Rough figures, taken from calculations and perturbed at random

[approximate HSE06] sinoite (Si2N2O), oxygen at a nitrogen site next to an extra, interstitial hydrogen atom: binding energy (positive if they attract) (O_N(+1) + H_i(-1) → O_N–H_i(0)) = 2.95 eV
[approximate HSE06] wurtzite GaN (space group P63mc), nearest-neighbor pair of an O atom occupying a N site and As at a N site: binding energy (positive if they attract) (between neutral defects) = 0.45 eV
[approximate HSE06] o-HfO2 (space group Pca21), Sr on Hf's site next to interstitial H (remark: the host may rearrange around Sr_Hf–H_i(+2); the host may rearrange around Sr_Hf(+1)): pair binding energy (Sr_Hf(+1) + H_i(+1) → Sr_Hf–H_i(+2)) = 0.21 eV
[approximate HSE06] monoclinic Ga2O3, sulfur at an oxygen site next to a gallium interstitial (remark: S_O–Ga_i(+3) may not be converged): binding energy for S_O(0) + Ga_i(+3) → S_O–Ga_i(+3) = 0.03 eV
[approximate HSE06] bixbyite In2O3, complex of N on the O sublattice and a single Mg atom replacing In at nearest-neighbour separation (remark: the host may rearrange around Mg_In–N_O(+4); the host may rearrange around Mg_In(+1); N_O(+5) may not be converged): Fermi-level-dependent binding energy at the host's own trapped hole's level = 1.97 eV
[approximate HSE06] diamond, V_C vacancy beside a Mg_C substitution: energy lowering upon pairing, Mg_C(-1) + v_C(-1) → Mg_C–v_C(-2) = 7.86 eV
[approximate HSE06] hafnon, HfSiO4, complex of substitutional P on the Si site and the La-on-Hf substitution at nearest-neighbour separation (remark: La_Hf–P_Si(-4) has rearranged away from the named sites; some electrons of La_Hf–P_Si(-4) may be the host's own; La_Hf–P_Si(-4) may not be converged; some electrons of P_Si(-5) may be the host's own; P_Si(-5) may not be converged): binding energy for E_F pinned at the conduction band's bottom = -1.24 eV
[approximate HSE06] fluorite CaF2, nearest-neighbor pair of a F interstitial and interstitial F: defect-pair binding energy for F_i(-1) + F_i(0) → F_i–F_i(-1) = -0.06 eV
[approximate HSE06] zinc-blende SiGe, single C atom replacing Si in the first coordination shell of B occupying one Si site, an ordered alloy (remark: B_Si–C_Si(-1) can rearrange into a lower defect; B_Si(-1) can rearrange into a lower defect; C_Si(0) can rearrange into a lower defect): association energy for B_Si(-1) + C_Si(0) → B_Si–C_Si(-1) = -0.11 eV
[approximate HSE06] wurtzite ZnO, Cu on the Zn site paired with S replacing an O atom (remark: Cu_Zn–S_O can rearrange into a lower defect): binding energy (positive if they attract) (between neutral defects) = 0.55 eV
[approximate HSE06] 4H-SiC (space group P63mc), B_C-Ga_Si complex: binding energy (attraction positive) for B_C(0) + Ga_Si(0) → B_C–Ga_Si(0) = 1.11 eV
[approximate HSE06] Hf0.5Zr0.5O2 in hafnia's polar orthorhombic form, with Hf and Zr in alternate (001) planes, La_Hf substitutional defect and Ta substituting for Hf on neighbouring sites (remark: the host may rearrange around La_Hf–Ta_Hf(+2); the host may rearrange around La_Hf(+1)): binding energy (positive if they attract) (La_Hf(+1) + Ta_Hf(+1) → La_Hf–Ta_Hf(+2)) = -0.11 eV
[approximate HSE06] 2H-WS2, O substituting for S and the H_i defect on neighbouring sites: equilibrium binding energy at mid-gap = 0.7 eV
[approximate HSE06] c-BN, Si on the B sublattice paired with an empty B lattice site at nearest-neighbour distance: binding energy when E_F lies at mid-gap = 1.93 eV
[approximate HSE06] α-quartz SiO2, P_Si-O_i pair: binding energy when E_F lies at the valence band's top = -0.7 eV
[approximate HSE06] wurtzite AlN, magnesium in place of one aluminum atom next to a vacant aluminum site (remark: Mg_Al–v_Al can rearrange into a lower defect; v_Al can rearrange into a lower defect): pair binding energy at total charge 0 = 0.43 eV
[approximate HSE06] monoclinic ZrO2, interstitial F atom adjacent to interstitial H (remark: F_i–H_i can rearrange into a lower defect; the host may rearrange around F_i(0); F_i can rearrange into a lower defect): binding energy (positive if they attract) (F_i(0) + H_i(+1) → F_i–H_i(+1)) = 0.58 eV
[approximate HSE06] rutile GeO2 (space group P42/mnm), vacant O site paired with N occupying one O site at nearest-neighbour distance: binding energy (positive if they attract) (N_O(-1) + v_O(+2) → N_O–v_O(+1)) = 1.6 eV
[approximate HSE06] rhombohedral perovskite LaAlO3, vacant O site as a nearest neighbour of a single O vacancy: binding energy of the +1 complex = 0.55 eV
[approximate HSE06] α-Al2O3, La at an Al site paired with a Zr_Al substitution: binding energy (positive if they attract) (La_Al(+2) + Zr_Al(+1) → La_Al–Zr_Al(+3)) = -0.18 eV
[approximate HSE06] hexagonal La2O3 (space group P-3m1), vacant O site and a single Sr atom replacing La on neighbouring sites: energy lowering upon pairing, Sr_La(-1) + v_O(-2) → Sr_La–v_O(-3) = -0.15 eV
[approximate HSE06] zinc-blende GaAs, Ga_As-V_As complex (remark: Ga_As–v_As can rearrange into a lower defect; v_As can rearrange into a lower defect): binding energy, neutral complex from neutral partners = 1.49 eV
[approximate HSE06] wurtzite BeO, Li_Be-V_O complex: binding energy, neutral complex from neutral partners = 4.9 eV
[approximate HSE06] diamond-cubic Ge, As_Ge-C_Ge complex: binding energy, neutral complex from neutral partners = -0.37 eV
[approximate HSE06] rutile SnO2, H_i defect directly beside Zn substituting for Sn (remark: the host may rearrange around Zn_Sn–H_i(+1)): association energy for Zn_Sn(0) + H_i(+1) → Zn_Sn–H_i(+1) = 0.7 eV
[approximate HSE06] antiferrodistortive SrTiO3, Nb at a Ti site paired with a vacancy on the Sr site (remark: sensitive to the host's soft mode; the perfect host can distort, which the reference lacks; the host may rearrange around Nb_Ti–v_Sr(+2); a lower state of Nb_Ti–v_Sr(+2) may be missing; the host may rearrange around v_Sr(0)): binding energy of the +2 complex = 0.94 eV
[approximate HSE06] cuprite Cu2O, 1NN complex of substitutional Cl on the O site with a single Zn atom replacing Cu (remark: the host may rearrange around Cl_O–Zn_Cu(-2); the host may rearrange around Cl_O(-1)): binding energy (positive if they attract) (Cl_O(-1) + Zn_Cu(-1) → Cl_O–Zn_Cu(-2)) = 0.82 eV
[approximate HSE06] zinc-blende CdTe (space group F-43m), Ga_Cd substitutional defect next to an interstitial H atom: neutral-state association energy = 1.79 eV
[approximate HSE06] crystalline InGaZnO4, with Ga and Zn ordered in rows, complex of a single Ga atom replacing Zn and one Zn atom in place of a host Ga atom at nearest-neighbour separation: binding energy for E_F pinned at the valence band's top = 0.12 eV
[approximate HSE06] bixbyite Y2O3, N-on-O substitution adjacent to the O monovacancy (remark: N_O–v_O(+6) has rearranged away from the named sites; N_O–v_O(+6) may not be converged): binding energy (attraction positive) for N_O(+4) + v_O(+2) → N_O–v_O(+6) = -2.35 eV
[approximate HSE06] rock-salt MgO, Al_Mg-V_O complex: binding energy (positive if they attract) (Al_Mg(+1) + v_O(0) → Al_Mg–v_O(+1)) = -0.12 eV
[approximate HSE06] β-Si3N4, P_Si-Si_N complex (remark: P_Si–Si_N(+2) can rearrange into a lower defect; the host may rearrange around P_Si–Si_N(+2); P_Si–Si_N can rearrange into a lower defect): binding energy (positive if they attract) (P_Si(+1) + Si_N(+1) → P_Si–Si_N(+2)) = 0.43 eV